Estimates for ideal, clean interfaces

Within estimated r²SCAN+rVV10, a film of cubic LaCd(111) on hexagonal Na3Sb(10-10) (remark: this method failed a lab check: work of separation) is found to have a work of separation of 0.96 J/m².

a film of δ-TaNi3(010) on SiC(100) (F-43m) was studied in estimated r²SCAN+rVV10 (remark: this method failed a lab check: work of separation), where its work of separation equals 6.99 J/m².

Within estimated r²SCAN+rVV10, Pm-3m MgAu(100) on Fm-3m BaTe(100) (remark: this method failed a lab check: work of separation) is found to have a work of separation of 0.86 J/m².

Within estimated r²SCAN+rVV10, the Au(111)–B-terminated aluminium diboride-structured ScB2(11−21) interface (remark: this method has passed no lab check, and failed one on pairs that react) is found to have a work of separation of 2.91 J/m².

Within estimated r²SCAN+rVV10, a film of orthorhombic Cu2SnTe3(101) on cubic PbS(111) (remark: this method failed a lab check: work of separation) is found to have a work of separation of 0.4 J/m².

the Ca(111)–TiAl-terminated antiperovskite-structured Ti3AlC(111) interface was studied in estimated r²SCAN+rVV10 (remark: this method has passed no lab check, and failed one on pairs that react), where its work of separation equals 2.03 J/m².

a film of hexagonal Ta4AlC3(0001) on cubic InAs(111)A was studied in estimated r²SCAN+rVV10 (remark: this method failed a lab check: work of separation), where its work of separation equals 3.03 J/m².

Within estimated r²SCAN+rVV10, a film of face-centered cubic Au(100) on B2 TbZn(100) is found to have a work of separation of 3.36 J/m².

a film of cubic CsBr(110) on pyrochlore Lu2Sn2O7(110) was studied in estimated r²SCAN+rVV10, where its work of separation equals 0.48 J/m².

a film of hexagonal Hf(0001) on orthorhombic LaOS(110) was studied in estimated r²SCAN+rVV10 (remark: this method failed a lab check: work of separation), where its work of separation equals 2.49 J/m².

Within estimated r²SCAN+rVV10, the Ba(110)–TaN-terminated TaN(11−21) (ε-TaN type) interface (remark: this method has passed no lab check, and failed one on pairs that react) is found to have a work of separation of 1.98 J/m².

Within estimated r²SCAN+rVV10, a film of cubic RbI(100) on cubic HfO2(110) is found to have a work of separation of 0.63 J/m².

Within estimated r²SCAN+rVV10, the Zn(0001)–In2O3(01−12) (corundum type) interface (remark: this method failed a lab check: a work of adhesion's change between two substrates) is found to have a work of separation of 1.2 J/m².

Within estimated r²SCAN+rVV10, the Ir(111)–TaN-terminated TaN(10−11) (tungsten carbide type) interface (remark: this method has passed no lab check, and failed one on pairs that react) is found to have a work of separation of 3.83 J/m².

Within estimated r²SCAN+rVV10, the Be(0001)–Si3N4(10−10) (β-silicon nitride type) interface (remark: this method failed its lab check) is found to have a work of separation of 2.07 J/m².

a film of Mn5Si3-type Y5Si3(0001) on rhombohedral Bi2Te2S(0001) was studied in estimated r²SCAN+rVV10 (remark: this method failed a lab check: work of separation), where its work of separation equals 2.05 J/m².

Within estimated r²SCAN+rVV10, the Ce(111)–MnP-structured PdSi(011) interface (remark: this method has passed no lab check, and failed one on pairs that react) is found to have a work of separation of 3.17 J/m².

Within estimated r²SCAN+rVV10, the Sc(0001)–olivine-structured BeAl2O4(100) interface (remark: this method failed a lab check: a work of adhesion's change between two substrates) is found to have a work of separation of 2.63 J/m².

Within estimated r²SCAN+rVV10, a film of cubic RhSi(111) on cubic PbF2(111) (remark: this method failed a lab check: work of separation) is found to have a work of separation of 0.79 J/m².

Within estimated r²SCAN+rVV10, Im-3m Na(100) on Fm-3m Ag(110) is found to have a work of separation of 1.28 J/m².

a film of tetragonal AuI(001) on hexagonal perovskite Ba5Ta4O15(0001) was studied in estimated r²SCAN+rVV10, where its work of separation equals 0.29 J/m².

Within estimated r²SCAN+rVV10, a film of cubic ZnTe(110) on monoclinic BaBiO3(10-1) is found to have a work of separation of 0.95 J/m².

Within estimated r²SCAN+rVV10, Pnnm RuAs2(001) on P-3m1 BaMg2Sb2(0001) is found to have a work of separation of 1.37 J/m².

Within estimated r²SCAN+rVV10, the Be(0001)–MnP-structured NiSi(210) interface (remark: this method has passed no lab check, and failed one on pairs that react) is found to have a work of separation of 2.98 J/m².